Approximate values: calculated results with some random noise added.

The table lists the approximate DFT (r2SCAN) complex binding energy (energy cost of separating the pair) for (C<sub>B</sub>–Mg<sub>B</sub>)<sup>0</sup> formed from C<sub>B</sub><sup>+</sup> + Mg<sub>B</sub><sup>-</sup> for the (Mg<sub>B</sub> + C<sub>B</sub>) complex in h-BN (P6<sub>3</sub>/mmc, no. 194) as 1.15 eV.
If approximate PBE0 is used for Al on Si's site next to F on O's site in Si2N2O (Cmc21), the resulting complex binding energy (energy cost of separating the pair) for (Al<sub>Si</sub>–F<sub>O</sub>)<sup>0</sup> formed from Al<sub>Si</sub><sup>-</sup> + F<sub>O</sub><sup>+</sup> is 1.2 eV.
We report the approximate hybrid DFT (HSE06) complex binding energy (energy cost of separating the pair) for (F<sub>O</sub>–O<sub>i</sub>)<sup>+</sup> formed from F<sub>O</sub><sup>+</sup> + O<sub>i</sub><sup>0</sup> for F on O's site next to interstitial O in alpha-Al2O3 (R-3c) (remark: the host may rearrange around F_O–O_i(+1)) as 0.44 eV.
When the (Li<sub>i</sub> + Zr<sub>Hf</sub>) complex in monoclinic HfO<sub>2</sub> (remark: some electrons of Zr_Hf–Li_i(-1) may be the host's own; some electrons of Li_i(-1) may be the host's own) is treated with approximate PBE0, the complex binding energy (energy cost of separating the pair) for (Zr<sub>Hf</sub>–Li<sub>i</sub>)<sup>-</sup> formed from Zr<sub>Hf</sub><sup>0</sup> + Li<sub>i</sub><sup>-</sup> is 0.37 eV.
In this work, the complex binding energy (energy cost of separating the pair) for (Si<sub>Ga</sub>–V<sub>O</sub>)<sup>3+</sup> formed from Si<sub>Ga</sub><sup>+</sup> + V<sub>O</sub><sup>2+</sup> for Si on Ga's site next to a vacancy of O in beta-Ga2O3 (C2/m) (remark: Si_Ga–v_O(+3) has rearranged away from the named sites) at the approximate hybrid DFT (HSE06) level is -0.5 eV.
In this work, the complex binding energy (energy cost of separating the pair) for Fermi level at the valence band maximum for the (V<sub>Mg</sub> + V<sub>Mg</sub>) complex in B1 MgO (remark: the host may rearrange around v_Mg–v_Mg(+1); a lower state of v_Mg–v_Mg(+1) may be missing) at the approximate hybrid DFT (HSE06) level is about 1.0 eV.
The approximate DFT (r2SCAN) number for the complex binding energy (energy cost of separating the pair) for (C<sub>O</sub>–V<sub>O</sub>)<sup>0</sup> formed from C<sub>O</sub><sup>2-</sup> + V<sub>O</sub><sup>2+</sup> of the (V<sub>O</sub> + C<sub>O</sub>) complex in HfZrO<sub>4</sub> (Pc, no. 7, ordered alloy structure) is about 1.67 eV.
For a system consisting of the (O<sub>i</sub> + La<sub>Al</sub>) complex in α-Al<sub>2</sub>O<sub>3</sub> (remark: the host may rearrange around O_i(+2)), the approximate hybrid DFT (HSE06) complex binding energy (energy cost of separating the pair) for Fermi level at the valence band maximum is -0.2 eV.
In the approximate hybrid DFT (HSE06) description of the (H<sub>i</sub> + H<sub>i</sub>) complex in zinc-blende ZnS (F-43m, no. 216), the complex binding energy (energy cost of separating the pair) for (H<sub>i</sub>–H<sub>i</sub>)<sup>2+</sup> formed from H<sub>i</sub><sup>+</sup> + H<sub>i</sub><sup>+</sup> is -0.47 eV.
This section concerns the (Al<sub>B</sub> + Al<sub>B</sub>) complex in hexagonal BN, whose complex binding energy (energy cost of separating the pair) for (Al<sub>B</sub>–Al<sub>B</sub>)<sup>+</sup> formed from Al<sub>B</sub><sup>0</sup> + Al<sub>B</sub><sup>0</sup> + h⁺ in approximate hybrid DFT (HSE06) is about 0.79 eV.
The approximate hybrid DFT (HSE06) functional places the complex binding energy (energy cost of separating the pair) for (Li<sub>Zn</sub>–Li<sub>Zn</sub>)<sup>-</sup> formed from Li<sub>Zn</sub><sup>-</sup> + Li<sub>Zn</sub><sup>0</sup> for Li on Zn's site next to Li on Zn's site in InGaZnO4 (P2/m, an ordered alloy) at about 0.06 eV.
Turning to O on N's site next to a vacancy of Si in beta-Si3N4 (P63/m) (remark: the host may rearrange around O_N–v_Si(+1); O_N–v_Si can rearrange into a lower defect; v_Si can rearrange into a lower defect), the approximate DFT (r2SCAN) complex binding energy (energy cost of separating the pair) for (O<sub>N</sub>–V<sub>Si</sub>)<sup>+</sup> formed from O<sub>N</sub><sup>+</sup> + V<sub>Si</sub><sup>0</sup> amounts to about 1.84 eV.
For the (Y<sub>Hf</sub> + N<sub>O</sub>) complex in monoclinic HfO<sub>2</sub> (P2<sub>1</sub>/c, no. 14) (remark: N_O(+5) may not be converged), we find the approximate hybrid DFT (HSE06) complex binding energy (energy cost of separating the pair) for (N<sub>O</sub>–Y<sub>Hf</sub>)<sup>4+</sup> formed from N<sub>O</sub><sup>5+</sup> + Y<sub>Hf</sub><sup>-</sup> to be 1.35 eV.
[approximate hybrid DFT (HSE06)] The complex binding energy (energy cost of separating the pair) for Fermi level in the middle of the gap for the (Na<sub>Zn</sub> + In<sub>Zn</sub>) complex in zincite (ZnO) (remark: a level of Na_Zn may be missing) is about 0.33 eV.
Based on approximate DFT (r2SCAN), the complex binding energy (energy cost of separating the pair) for (Nb<sub>Hf</sub>–F<sub>i</sub>)<sup>+</sup> formed from Nb<sub>Hf</sub><sup>+</sup> + F<sub>i</sub><sup>0</sup> for the (F<sub>i</sub> + Nb<sub>Hf</sub>) complex in monoclinic HfO<sub>2</sub> (remark: Nb_Hf–F_i can rearrange into a lower defect; the host may rearrange around F_i(0); F_i can rearrange into a lower defect) is estimated at about -0.09 eV.
Density functional theory with approximate DFT (r2SCAN) puts the complex binding energy (energy cost of separating the pair) for (Zr<sub>Hf</sub>–V<sub>Hf</sub>)<sup>0</sup> formed from Zr<sub>Hf</sub><sup>0</sup> + V<sub>Hf</sub><sup>0</sup> for Zr on Hf's site next to a vacancy of Hf in monoclinic HfO2 (P21/c) (remark: the host may rearrange around Zr_Hf–v_Hf(0); the host may rearrange around v_Hf(0)) at -0.14 eV.
Going by approximate PBE0, the complex binding energy (energy cost of separating the pair) for (Al<sub>Si</sub>–F<sub>O</sub>)<sup>0</sup> formed from Al<sub>Si</sub><sup>-</sup> + F<sub>O</sub><sup>+</sup> for the (F<sub>O</sub> + Al<sub>Si</sub>) complex in quartz (SiO<sub>2</sub>) (P3<sub>2</sub>21, no. 154) should be about 2.0 eV.
System: C on O's site next to a vacancy of O in beta-Ga2O3 (C2/m) (remark: the host may rearrange around C_O–v_O(+4); the host may rearrange around C_O(+2)); functional: approximate DFT (r2SCAN); complex binding energy (energy cost of separating the pair) for (C<sub>O</sub>–V<sub>O</sub>)<sup>4+</sup> formed from C<sub>O</sub><sup>2+</sup> + V<sub>O</sub><sup>2+</sup>: about -0.7 eV.
